{"compound": "orthorhombic lithium aluminium oxide", "space_group": "#59", "method": "ML-HSE06", "refractive index": 1.73}
{"compound": "orthorhombic Rb2KSeClO4", "space_group": "#21", "method": "ML-HSE06", "refractive index": 1.513}